Ti3GaO (space group Pm-3m, no. 221) | ML-r2SCAN meta-GGA | shear modulus: 55 GPa
TaRu2O4 (space group Immm, no. 71) | ML-r2SCAN meta-GGA | shear modulus: 86 GPa
RbGeO3 (space group P1, no. 1) | ML-r²SCAN+U+rVV10 | shear modulus: 16.8 GPa
CrCu13Ge3O22 (space group Pca2_1, no. 29) | ML-r²SCAN+U | shear modulus: 44.3 GPa
La3Mg2O7 (space group Cmcm, no. 63) | ML-r2SCAN meta-GGA | shear modulus: 67 GPa
ordered Hf0.5Zr0.5Ge (space group Pmmn, no. 59) | ML-r2SCAN meta-GGA | shear modulus: 72 GPa
HfRhGa (space group P-62m, no. 189) | ML-r2SCAN meta-GGA | shear modulus: 60 GPa
La2Ru3IrGe4 (space group P-4m2, no. 115) | ML-r2SCAN meta-GGA | shear modulus: 74 GPa